Estimated by a model fitted to DFT

## β-Si3N4 in P63/m, Re on Si's site next to interstitial H
surrogate hybrid DFT (HSE06) results
pair binding energy for Re_{Si}•• + H_{i}• -> (Re_{Si}–H_{i})••• (positive means attraction): -1.44 eV

## AlN, cadmium incorporated on the aluminum sublattice next to zirconium incorporated on the aluminum sublattice
estimated hybrid DFT (HSE06) results
pair binding energy for Cd_{Al}′ + Zr_{Al}× -> (Cd_{Al}–Zr_{Al})′ (positive means attraction): 0.2 eV

## zinc-blende GaAs in F-43m, La on Ga's site next to interstitial Be
ML-estimated hybrid DFT (HSE06) results
pair binding energy for La_{Ga}× + Be_{i}× -> (La_{Ga}–Be_{i})× (positive means attraction): 0.27 eV

## HfO2 in Pca21, F on O's site next to Re on Hf's site
surrogate hybrid DFT (HSE06) results
pair binding energy for EF = Ev + Eg/2 (positive means attraction): -0.22 eV

## sapphire (Al2O3), niobium incorporated on the aluminum sublattice next to zirconium incorporated on the aluminum sublattice
ML-hybrid DFT (HSE06) results
pair binding energy for Nb_{Al}× + Zr_{Al}• -> (Nb_{Al}–Zr_{Al})• (positive means attraction): 0.75 eV

## low quartz (SiO2), arsenic incorporated on the oxygen sublattice next to arsenic incorporated on the oxygen sublattice
ML-estimated hybrid DFT (HSE06) results
pair binding energy for p-type limit, EF = Ev (positive means attraction): 0.5 eV

## 4H-SiC, silver incorporated on the silicon sublattice next to zinc incorporated on the carbon sublattice
ML-predicted hybrid DFT (HSE06) results
pair binding energy for Ag_{Si}× + Zn_{C}• -> (Ag_{Si}–Zn_{C})• (positive means attraction): 2.09 eV

## beta-Ga2O3, tellurium incorporated on the oxygen sublattice next to a native oxygen interstitial
ML-estimated hybrid DFT (HSE06) results
pair binding energy for EF = Ev + Eg/2 (positive means attraction): 0.62 eV

## GaN, gallium vacancy next to a sodium interstitial defect
ML-estimated hybrid DFT (HSE06) results
pair binding energy for V_{Ga}× + Na_{i}• -> (V_{Ga}–Na_{i})• (positive means attraction): 1.01 eV

## Si, lanthanum on a lattice site next to palladium on a lattice site
surrogate hybrid DFT (HSE06) results
pair binding energy for La_{Si}× + Pd_{Si}× -> (La_{Si}–Pd_{Si})× (positive means attraction): 1.4 eV

## monoclinic ZrO2 in P21/c, monoclinic, iron incorporated on the zirconium sublattice next to a hydrogen interstitial defect
surrogate hybrid DFT (HSE06) results
pair binding energy for n-type limit, EF = Ec (positive means attraction): -0.22 eV

## HfZrO4 in Pc, monoclinic, lithium incorporated on the hafnium sublattice next to a native hafnium interstitial, chemically ordered alloy
ML-hybrid DFT (HSE06) results
pair binding energy for Li_{Hf}′′′ + Hf_{i}′ -> (Li_{Hf}–Hf_{i})′′′′ (positive means attraction): 0.51 eV

## 2H-WSe2 in P63/mmc, B on W's site next to a vacancy of Se
ML-predicted hybrid DFT (HSE06) results
pair binding energy for neutral defects (positive means attraction): 1.14 eV

## diamond-cubic Ge in Fd-3m, C on Ge's site next to interstitial Cr
estimated hybrid DFT (HSE06) results
pair binding energy for C_{Ge}× + Cr_{i}× -> (C_{Ge}–Cr_{i})× (positive means attraction): 0.4 eV

## ZnO, arsenic incorporated on the oxygen sublattice next to carbon incorporated on the zinc sublattice
ML-predicted hybrid DFT (HSE06) results
pair binding energy for As_{O}• + C_{Zn}•• -> (As_{O}–C_{Zn})••• (positive means attraction): 1.14 eV

## rutile SnO2 in P42/mnm, tetragonal, titanium incorporated on the tin sublattice next to a hydrogen interstitial defect
surrogate hybrid DFT (HSE06) results
pair binding energy for Ti_{Sn}• + H_{i}• -> (Ti_{Sn}–H_{i})•• (positive means attraction): -0.08 eV